PtAg₅ (P4/mmm) was studied in ML-r2SCAN, where its ħω_p equals 7.3 eV.
amorphous (In₂O₃)₀.₆₂₆(GeO₂)₀.₃₇₄ was studied in ML-r2SCAN (remark: a learned potential made the glass), where its static dielectric constant equals 15.